Estimates, from a fitted model

compound | ML-estimated heat of formation [eV atom⁻¹]
Mo3C4 is -0.15
CuPS5H3 is -0.28
Si0.15In0.85 is 0.00
potassium sulfite (K2SO3) is -1.95
Tb6TeO12 is -3.42
Sb2Zr2S7 is -1.10
LaV6Sn6 is -0.29
Na7La3O8 is -2.49
EuSc2S4 is -2.28
monoclinic Ba2Pt(OH)8 (P21/c, monoclinic) is -1.50
Rb2Si4O9 is -2.99
orthorhombic thallium(III) sulfide (Tl2S3) (Pnma, orthorhombic) is -0.23
LaBiO3 is -2.50
Ba2As2O7 is -2.39
Sr8MoPtO12 is -2.78
LiAlH2CO5 is -2.07
CuSb is -0.03
cubic Li3Al (Pm-3m, cubic) is -0.10
Ag6PS5I is -0.24
La2ErAl2ClO7 is -3.66
EuY2PO7 is -3.58
HoCd is -0.40
cubic potassium hexachloroplumbate (K2PbCl6) (Fm-3m, cubic) is -1.51
Tl4RuSe4 is -0.34